Surrogate-model predictions for real and hypothetical materials.

Compound & Symmetry & System & Functional & Remark & Result \\
\hline
Ag2HgGeO4 & P-4m2 & N on O's site, in the growth that favours it most & ML-r2SCAN with HSE06 band edges & further charges may be stable & midgap formation energy 3.98 eV \\
Cr (110) deposited on corundum-type Ga$_2$O$_3$ (01−12) & - & - & ML-r2SCAN+rVV10 with HSE06 band edges & - & φ$_{Bn}$ 0.69 eV \\
amorphous Mo53Al34Sc13 oxide & - & - & ML-r2SCAN+rVV10 & a learned potential made the glass & ρ 4.37 g/cm³ \\
B$_9$HgRb$_2$Te$_9$ & P6$_3$mc & - & ML-DFT (r2SCAN) & - & m$_e$* 0.55 mₑ \\